Estimated by a model fitted to DFT

At the ML-predicted HSE06 level, an O interstitial beside Y substituting for Hf in monoclinic HfO2 [P21/c] (remark: shallow levels aren't counted) shows an energy of the 0/-1 transition above the valence band top of 1.21 eV. According to ML-estimated HSE06, the 1NN complex of Zn on the Ti sublattice with one Mg atom in place of a host Ti atom in rutile TiO2 (remark: shallow levels aren't counted) has a transition level for 0/-2 relative to the VBM of 0.57 eV. At the estimated HSE06 level, the first-neighbour pair formed by Mg occupying one Zr site and substitutional Ca on the Zr site in m-ZrO2 (remark: shallow levels aren't counted) shows a transition level above valence band (0/-2) of 1.33 eV. At the ML-estimated HSE06 level, Ag on C's site next to interstitial H in 3C-SiC (remark: shallow levels aren't counted) shows a E(+1/0) − E_VBM of 0.71 eV. At the ML-estimated HSE06 level, one In atom in place of a host Al atom immediately neighbouring the C_N substitutional defect in wurtzite AlN [P63mc] (remark: shallow levels aren't counted) shows a ε(+5/+4) − E_V of 0.15 eV.